Rb₄Mg₄Bi₃Se₆F₃ (P2₁) by ML-r2SCAN+rVV10 -> conduction-band effective mass 0.42 m0
SrScO₂I (Cmcm) by ML-r2SCAN+U -> conduction-band effective mass 1.44 m0
Ni₃SnO₅ (P2₁/m) by ML-r2SCAN+U -> conduction-band effective mass 0.33 m0
Ba3SrLu2Sb2O12 (R3) by ML-r²SCAN -> conduction-band effective mass 0.41 m0
K₂LiScCl₆ (P-3m1) by ML-r2SCAN+rVV10 -> conduction-band effective mass 5.7 m0
In₃Sn₃I₆Br₂Cl (Imm2) by ML-r2SCAN+rVV10 -> conduction-band effective mass 0.35 m0
CeO(SeO4) (C2/c) by ML-r²SCAN -> conduction-band effective mass 40 m0
Rb₃Ti₂CdF₁₃ (P2₁) by ML-r²SCAN -> conduction-band effective mass 38 m0